Approximate values from a learned model for possibly hypothetical materials:

When As2 Ga2 Pd11(100) (space group Fd-3m) is calculated with ML-RPBE, the adsorption energy of O by RPBE is 1.23 eV.